These calculated values have been blurred a little, so none is exact

Within approximate HSE06, the Zr_Al-V_N pair in wurtzite AlN [P63mc] is found to have a binding energy (positive if they attract) (between neutral defects) of 2.53 eV.
The interstitial He atom [0] in GaAs (zinc-blende) was studied in approximate r2SCAN, where its migration barrier (in all three dimensions) equals 0.93 eV.